Estimated by a model fitted to DFT

When the Cr_i–Ta_Hf pair in monoclinic hafnium oxide in P2_1/c is calculated with surrogate hybrid DFT (HSE06), the binding energy (> 0 is attractive) for neutral defects is 0.56 eV.